ML estimates for possibly hypothetical materials (not first-principles results)

orthorhombic Ti$_{2}$GeSi (space group Amm2, #38), neutral vacant silicon site, under silicon-rich conditions by ML-DFT-r2SCAN → ΔE$_{f}$ 2.24 eV
URuAl4 (space group P-62m), neutral U vacancy, U-rich by ML-DFT-r2SCAN → ΔE$_{f}$ 2.81 eV
triclinic In$_{5}$GeSb$_{3}$Te (space group P1, #1), neutral vacant indium site, under indium-rich conditions by ML-DFT-r2SCAN → ΔE$_{f}$ 2.19 eV
monoclinic BaScVCr$_{4}$SbO$_{14}$ (space group Cm, #8), neutral vacant chromium site, under chromium-rich conditions by ML-DFT-r2SCAN → ΔE$_{f}$ 7.05 eV